Machine-learning estimates, not calculations

ML-HSE06 run on α-Al2O3, nearest-neighbor pair of Ta replacing an Al atom and substitutional In on the Al sublattice (remark: shallow levels aren't counted) finished: ε(-3/-4) − E_V = 8.08 eV
surrogate HSE06 run on 4H-SiC, interstitial Li beside a Cu_i interstitial (remark: shallow levels aren't counted) finished: +2/0 thermodynamic level (from VBM) = 2.03 eV
ML-HSE06 run on bixbyite In2O3, nearest-neighbour pair of La on the In sublattice and a single C atom replacing In (remark: shallow levels aren't counted) finished: ε(+3/+2) − E_V = 0.1 eV
ML-predicted HSE06 run on wurtzite GaN, C on the Ga sublattice next to Ta occupying one Ga site (remark: shallow levels aren't counted) finished: location of ε(+2/+1) above the valence band edge = 2.33 eV